Compound  Method  Remark  Formation energy [eV/atom]
a-GeAsS (atomic ratio Ge:As:S = 24:14:62)  ML-r2SCAN+D3  a learned potential made the glass  -0.21
a-Si–Mg–O–N (30.6 at.% Si, 5.4 at.% Mg, 58.9 at.% O and 5.1 at.% N)  ML-r2SCAN  a learned potential made the glass  -2.73
a-SiAsTeSe (atomic ratio Si:As:Te:Se = 10:18:65:7)  ML-r2SCAN+D3  a learned potential made the glass  0.05
amorphous Si50La50 oxynitride with 21% N  ML-r2SCAN  a learned potential made the glass  -2.94
a-Si–Al–Y–O–N (25.9 at.% Si, 10.5 at.% Al, 1.1 at.% Y, 48.7 at.% O and 13.7 at.% N)  ML-r2SCAN  a learned potential made the glass  -2.51
amorphous As14Ge8Si9Te69  ML-r2SCAN+D3  a learned potential made the glass  0.08
a-GaGeSbSe (atomic ratio Ga:Ge:Sb:Se = 7:17:39:37)  ML-r2SCAN+D3  a learned potential made the glass  -0.12
amorphous As61La39 oxynitride with 22% N  ML-r2SCAN  a learned potential made the glass  -2.26
a-Si$_{12}$Sc$_{10.5}$Y$_{7.9}$Al$_{7.1}$O$_{62.4}$  ML-r2SCAN  a learned potential made the glass  -3.37
a-Al$_{16.6}$Sc$_{15.4}$La$_{5.5}$Si$_2$O$_{60.4}$  ML-r2SCAN  a learned potential made the glass  -3.42
a-Ge–Sc–Ta–O–N (23.5 at.% Ge, 10.8 at.% Sc, 3 at.% Ta, 46.4 at.% O and 16.3 at.% N)  ML-r2SCAN  a learned potential made the glass  -2.10
a-Sr–Si–Sc–O–N (22.5 at.% Sr, 17.2 at.% Si, 4.4 at.% Sc, 40.2 at.% O and 15.6 at.% N)  ML-r2SCAN  a learned potential made the glass  -2.63
amorphous Si46Mg35La19 oxynitride with 33% N  ML-r2SCAN  a learned potential made the glass  -2.45
a-GaGeAsSe (atomic ratio Ga:Ge:As:Se = 8:25:15:52)  ML-r2SCAN+D3  a learned potential made the glass  -0.19
amorphous As61Ti39 oxynitride with 27% N  ML-r2SCAN  a learned potential made the glass  -1.80
a-Ge–Al–O–N (22.8 at.% Ge, 14 at.% Al, 56.2 at.% O and 6.9 at.% N)  ML-r2SCAN  a learned potential made the glass  -2.27
a-GeAsSbTeSe (atomic ratio Ge:As:Sb:Te:Se = 19:10:20:45:6)  ML-r2SCAN+D3  a learned potential made the glass  0.03
a-Ge$_{22.5}$Mg$_{16.3}$O$_{61.2}$  ML-r2SCAN  a learned potential made the glass  -2.40
a-Si$_{29.6}$Mg$_{5.6}$O$_{64.8}$  ML-r2SCAN  a learned potential made the glass  -2.91
amorphous Si76Sc17Y7 oxide  ML-r2SCAN  a learned potential made the glass  -3.08
a-Si$_{20}$Y$_{14.9}$Mg$_{1.5}$O$_{63.7}$  ML-r2SCAN  a learned potential made the glass  -3.29
a-Si$_{31.4}$Sc$_{1.3}$Al$_1$O$_{66.3}$  ML-r2SCAN  a learned potential made the glass  -2.95
a-GeSbTeSe (atomic ratio Ge:Sb:Te:Se = 14:3:67:16)  ML-r2SCAN+D3  a learned potential made the glass  0.04
a-Ga–Sr–Mg–O–N (25.5 at.% Ga, 13.5 at.% Sr, 7.4 at.% Mg, 42.3 at.% O and 11.2 at.% N)  ML-r2SCAN  a learned potential made the glass  -2.19